Calculated results with some random noise added

{"compound": "monoclinic HfO2", "system": "Si replacing a Hf atom", "method": "approximate HSE06", "ε(0/-1) referenced to the valence band edge [eV]": 4.57}